All values below are estimates from a machine-learned model of what the named method would give, not calculations or measurements. Some random noise has been added.

Within estimated r²SCAN, the interface segregation energy (lowest-energy interface site minus semiconductor bulk site) for substitutional P at an interface site in the TiIr/Si (001) stack (remark: an idealized interface) comes to -0.4 eV.
For the segregation energy per dopant atom for one Pd atom in an interstitial position at the interface of Hf3Ge2 on Si (001) (remark: an idealized interface), the estimated r²SCAN value is about -2.1 eV.
For the E<sub>b</sub> for neutral defects (energy cost of separating the pair) of Pd on Si's site next to Pt on Si's site in diamond cubic Si (Fd-3m), estimated HSE yields 0.62 eV.
The estimated r²SCAN result for the separation energy per unit area (after relaxation, impurity kept on the side that minimizes the energy) of Cu (001) on Ti-ended TiB2 (0001) with 2.5 atoms/nm² of C between them (remark: not checked against measurements) is 4.0 J m⁻².
Our estimated r²SCAN estimate of the best-site segregation energy for an interface between Ni3Ge (Cu3Au type) and Si (001) containing S at a site normally held by Si (remark: an idealized interface) is -2.0 eV.
For a system consisting of the dopant-decorated vacancy Zn2BV in diamond cubic Si (Fd-3m), the estimated HSE total binding energy (fully separated minus clustered, neutral charge states throughout) is 4.3 eV.
In this work, the relaxed adhesion energy (work per area to split the interface, minimized over which surface keeps the impurity) for Au (001) bonded to V-ended VB2 (0001) with 2.2e14 Cl atoms per square centimetre in between (remark: this method has passed no lab check, and failed one on pairs that react) at the estimated r2SCAN+rVV10 level is 2.8 J m⁻².
